Neural-network predictions for possibly hypothetical materials.

ML-r2SCAN meta-GGA run on CsK2Bi(PO4)2 (P-3m1) finished: static dielectric constant = 13.6